{"compound": "amorphous Si57Hf43 oxynitride with 28% N", "method": "ML-r2SCAN with HSE06's shift", "remark": "a learned potential made the glass; this method failed a lab check", "predicted Tauc band gap [eV]": 4.4}
{"compound": "Ge–Ca–Al–Si–O glass (24.4 at.% Ge, 6.1 at.% Ca, 2.9 at.% Al, 2.5 at.% Si and 64.2 at.% O)", "method": "ML-r2SCAN with HSE06's shift", "remark": "a learned potential made the glass; this method failed a lab check", "predicted Tauc band gap [eV]": 4.6}
{"compound": "amorphous Hf62Ti38 oxide", "method": "ML-r2SCAN with HSE06's shift", "remark": "a learned potential made the glass; this method failed a lab check", "predicted Tauc band gap [eV]": 4.2}
{"compound": "Ga–Si–Y–O glass (32 at.% Ga, 5.1 at.% Si, 1.9 at.% Y and 61 at.% O)", "method": "ML-r2SCAN with HSE06's shift", "remark": "a learned potential made the glass; this method failed a lab check", "predicted Tauc band gap [eV]": 3.8}
{"compound": "GeSeS glass (atomic ratio Ge:Se:S = 46:44:10)", "method": "ML-r2SCAN with HSE06's shift", "remark": "a learned potential made the glass; this method failed a lab check", "predicted Tauc band gap [eV]": 1.1}
{"compound": "amorphous Si48Ca31Ge21 oxide", "method": "ML-r2SCAN with HSE06's shift", "remark": "a learned potential made the glass; this method failed a lab check", "predicted Tauc band gap [eV]": 5.6}
{"compound": "InTe₃ glass", "method": "ML-r2SCAN with HSE06's shift", "remark": "a learned potential made the glass; this method failed a lab check", "predicted Tauc band gap [eV]": 0.8}
{"compound": "amorphous Si29Ti40Se31", "method": "ML-r2SCAN with HSE06's shift", "remark": "a learned potential made the glass; this method failed a lab check", "predicted Tauc band gap [eV]": 2.3}
{"compound": "amorphous Zr87Mg13 oxynitride with 19% N", "method": "ML-r2SCAN with HSE06's shift", "remark": "a learned potential made the glass; this method failed a lab check", "predicted Tauc band gap [eV]": 3.7}
{"compound": "Zn–Zr–O–N glass (51.8 at.% Zn, 2.2 at.% Zr, 25.8 at.% O and 20.2 at.% N)", "method": "ML-r2SCAN with HSE06's shift", "remark": "a learned potential made the glass; this method failed a lab check", "predicted Tauc band gap [eV]": 1.9}
{"compound": "amorphous Al59As9Ag5S27", "method": "ML-r2SCAN with HSE06's shift", "remark": "a learned potential made the glass; this method failed a lab check", "predicted Tauc band gap [eV]": 2.0}
{"compound": "amorphous Si94W6 oxide", "method": "ML-r2SCAN with HSE06's shift", "remark": "a learned potential made the glass; this method failed a lab check", "predicted Tauc band gap [eV]": 5.7}